Values estimated by a neural network for materials that may not exist (not calculations):

Calculations on AlBe2H14Re (P-62m) with ML-DFT-r2SCAN yield a mh of 2.45 m0.
With ML-r2SCAN on a learned potential's paths, we obtain for Ti vacancy diffusion in C3In3Ti4Zr2 (C2/c) (path: the easiest) a diffusion barrier of 3.71 eV.
With ML-r2SCAN+rVV10, we obtain for Zn5Ga3Ag2AuS11 (Cm) an average lattice thermal conductivity κL at 300 K without isotope scattering (Boltzmann transport equation, r2SCAN) of 0.97 W/m-K.
Calculations on the (010) face of OSrTeZn (P2_12_12_1) with ML-DFT-r2SCAN yield a specific surface energy of 0.49 J m-2.
With ML-r2SCAN+rVV10, we obtain for scheelite-type barium tungstate (001) with an indium(101) overlayer (remark: this method failed a lab check) an interfacial work of separation of 0.36 J m-2.
With ML-DFT-r2SCAN, we obtain for a-Ta0.35Ge0.5Se0.15 (remark: a learned potential made the glass) a static dielectric constant of 20.1.
With ML-HSE06 + spin-orbit coupling, we obtain for the Zn0.5625Cd0.4375Se0.375Te0.625–gallium antimonide heterointerface, pseudomorphic on AlSb(001) (remark: this method failed a lab check) an Ev(Zn0.5625Cd0.4375Se0.375Te0.625) - Ev(GaSb) of -0.90 eV.
Calculations on Ag2Hf6Hg2Te13 (P1) with ML-r2SCAN+rVV10 yield a compression modulus of 31.0 GPa.
With ML-r2SCAN+rVV10, we obtain for a P6/mmm SrAg5(10-10)/R-3m barium orthovanadate (0001) stack (remark: this method failed a lab check) an interfacial work of separation of 0.79 J m-2.
With ML-DFT-r2SCAN, we obtain for InNiSr (Pnma) a plasma frequency of 3.35 eV.
With ML-r2SCAN+rVV10, we obtain for AsRhS4 (C2/m) a mh of 0.98 m0.
With ML-r2SCAN+rVV10, we obtain for As10Ga3Hg2K8Li3Rb6 (Ibam) an average electron effective mass of 0.261 m0.
With an ML model of the study of a defect (r2SCAN, against HSE06's band edges), we obtain for an interstitial Na atom (Na(i)) in PdS (P4_2/m) (remark: further charges may be stable) a ΔEf of the defect at midgap under optimal growth conditions for its formation of 1.00 eV.
With ML-DFT-r2SCAN, we obtain for a-La0.68Hf0.32O1.66 (remark: a learned potential made the glass) a static dielectric constant of 24.0.
Calculations on MnSe4Te (C2/m) with ML-DFT-HSE06 yield a predicted energy gap of 0.00 eV.
With ML-r2SCAN+rVV10, we obtain for As2S6Se (P2_1) a mh of 1.52 m0.
With ML-DFT-r2SCAN, we obtain for Co5MnPd4 (P2_1/m) a formation energy of -0.03 eV/atom.
Calculations on BNi2 (Pnnm) with ML-r2SCAN, quasi-harmonic to first order yield a r2SCAN-calculated average linear thermal expansivity at T = 300 K of 9.6 ×10⁻⁶ K⁻¹.
Calculations on ordered Rb0.5K0.5TaO3 (Fm-3m) with ML-DFT-r2SCAN yield a r2SCAN-calculated ε_inf of 5.10.
With ML-r2SCAN+rVV10 with HSE06 band edges, we obtain for Zr-terminated orthorhombic perovskite-type calcium zirconate (010) with a titanium nitride (001) overlayer an electron injection barrier of 1.41 eV.
Calculations on the Sc5Si3–gallium antimonide (110) interface with ML-r2SCAN with HSE06 band edges (remark: this method failed a lab check) yield an electron injection barrier of 0.24 eV.
With ML-r2SCAN, quasi-harmonic to first order, we obtain for BLi5N4 (P4/mmm) a r2SCAN-calculated average linear thermal expansivity at T = 300 K of 22.2 ×10⁻⁶ K⁻¹.
Calculations on CoNi2Se2Sn2 (Pm) with ML-DFT-r2SCAN yield a rigidity modulus of 48.9 GPa.
With an ML model of a dielectric-dependent hybrid + spin-orbit coupling, we obtain for LaAlO3/NaSbO3 on NdGaO3(001) (remark: this method failed a lab check) an Ec(NaSbO3) - Ec(LaAlO3) of -2.72 eV.